# Predictions of a model fitted to DFT (not calculations)

According to ML-r²SCAN+rVV10 with HSE06 band edges, orthorhombic Ba₃P₄ (110) covered by cubic Th₃P₄ (100) has a barrier height for holes going from the film to the substrate of 0.17 eV.

According to ML-DFT-r2SCAN, Ca3Pt6Ga5 (space group C2221) has an intrinsic resistivity at 300 K of 46 micro-ohm cm.

At the ML-r²SCAN+rVV10 level, cubic BaTe (100) grown on chalcopyrite CuAlTe₂ (110) (remark: this method failed a lab check) shows a work of separation of 0.38 J/m^2.

According to ML-DFT-r2SCAN, Bi3TeI3F4 (space group P3m1) has an electron effective mass m* of 0.44 m0.

According to ML-r²SCAN with HSE06 band edges, TaMoN deposited on α-Ga₂O₃ (0001) (remark: this method failed a lab check) has an n-type SBH of 0.38 eV.

At the ML-r²SCAN+rVV10 level, Ba3LiSbSe6O18 (space group I-4m2) shows an electron effective mass m* of 1.87 m0.

At the ML-r²SCAN+rVV10 level, the (1 2 1) orthorhombic USm₂Se₅ surface (space group Pnma, no. 62) shows a specific surface energy of 0.80 J/m^2.

According to ML-r²SCAN+rVV10, single-layer HfS₂ on a CoSi₂ (111) electrode has a Wad (unrelaxed) of 0.40 J/m^2.

At the ML-r²SCAN with HSE06 band edges level, a substitutional iodine impurity at the oxygen site in layered NbLiO₂ (optimal growth conditions for forming the defect) (remark: further charges may be stable) shows a ΔHf (EF = E_VBM + Eg/2) of 5.26 eV.

According to ML-r²SCAN with hybrid band edges, amorphous Lu0.8Si0.2O1.6 on monolayer WS2 (remark: a learned potential made the glass; this method failed a lab check) has a conduction band offset (insulator relative to the semiconductor) of 2.76 eV.

According to ML-DFT-HSE06, a substitutional silver impurity at the sulfur site in tetragonal AlPS₄ (space group P4̄2c, no. 112) (remark: further charges may be stable) has a (+/0) defect level above the top of the valence band of 1.55 eV.

At the ML-r²SCAN+rVV10 level, rhombohedral SrSn₂As₂ (0001) grown on cubic PbSe (100) (remark: this method failed a lab check) shows a work of separation of 0.44 J/m^2.

At the ML-r²SCAN+rVV10 level, Cs and Pa on each other's sites in tetragonal PaCs₂Br₆ (space group P4₂/mnm, no. 136) (charge: 0) shows an antisite pair formation energy (nearby sites) of 3.29 eV.

At the ML-r²SCAN+rVV10 level, single-layer SnS on a Rh (100) electrode shows a Wad (unrelaxed) of 3.02 J/m^2.

According to ML-DFT-r2SCAN, rhombohedral Y₆SbO₁₂ (space group R3̄, no. 148) has a Drude plasma frequency of 0.71 eV.

According to ML-r²SCAN+rVV10, single-layer α-In₂Se₃ (octahedral In down) on a WSi₂ (110) electrode has a Wad (unrelaxed) of 1.44 J/m^2.

According to an ML model of a dielectric-dependent hybrid with spin–orbit coupling, a BaSnO₃/KSb₀.₇₅Ta₀.₂₅O₃ heterostructure, (001) orientation, at the in-plane lattice constant of NdScO₃ (remark: this method failed a lab check) has a barrier height for electrons going from the first layer to the second layer of -0.67 eV.

According to ML-DFT-r2SCAN, tetragonal AlMoRh₂ (space group P4/mmm, no. 123) has a bulk modulus B0 of 248 GPa.

According to ML-DFT-r2SCAN, hexagonal In₆PtSr (space group P6̄m2, no. 187) has a shear modulus G of 18.5 GPa.

At the ML-r²SCAN+rVV10 level, the (010) surface of GaSiAs (space group Imm2) shows an ionization potential (IP) of 5.01 eV.

According to ML-r²SCAN+rVV10, the CuPd (110)–Li₂SiO₃ (100) interface (remark: this method failed a lab check) has a work of separation of 0.63 J/m^2.

According to ML-r²SCAN+rVV10, hexagonal PbPtAc (space group P6̄m2, no. 187) has a formation energy from the elements of -0.90 eV atom⁻¹.

According to ML-r²SCAN+rVV10, amorphous P66As23Ga11 oxide (remark: a learned potential made the glass) has a Young's modulus E of 52.7 GPa.

According to ML-DFT-HSE06, a-Ga₉Ge₃₄S₅₇ (at.%) (remark: a learned potential made the glass) has an estimated band gap excluding tail states of 2.60 eV.

According to ML-DFT-r2SCAN, rhombohedral Be₃V₈Fe₂BMo₄Cl (space group R3m, no. 160) has a bulk modulus B0 of 170 GPa.

According to ML-r²SCAN+rVV10, Pt3Sn(111) on W2C(101) (ζ-Fe2N structure) (remark: this method failed a lab check) has a work of separation of 3.70 J/m^2.

According to ML-DD-RSH-CAM, a substitutional nitrogen impurity at the selenium site in rhombohedral InGeSe (space group R3̄m, no. 166) (remark: further charges may be stable) has a (+/0) defect level above the top of the valence band of 0.01 eV.

At the ML-r²SCAN+rVV10 level, the (1 1 1) cubic In₂IrAu surface (space group Fm3̄m, no. 225) shows a specific surface energy of 0.96 J/m^2.

According to ML-r²SCAN+rVV10 with HSE06 band edges, tetragonal SnO₂ (110) covered by fcc Al (111), coincidence cell 3 (remark: this method failed a lab check) has an n-type SBH of -0.41 eV.

According to ML-r²SCAN+rVV10, single-layer SnO on a 1T-TaS₂ electrode has a Wad (unrelaxed) of 0.24 J/m^2.

At the ML-DFT-r2SCAN level, amorphous Ge52Mg35Al13 oxide (remark: a learned potential made the glass) shows a per-atom formation energy of -2.48 eV atom⁻¹.

At the ML-r²SCAN+U level, Mg3CoTe4 (space group Cmmm) shows an effective hole mass of 0.59 m0.